ML estimates for possibly hypothetical materials (not calculations)

CsTaO3 (C2/m), Ni on Ta's site / ML-r2SCAN with HSE06 band edges (remark: further charges may be stable) / acceptor ionization energy (0/-): 1.48 eV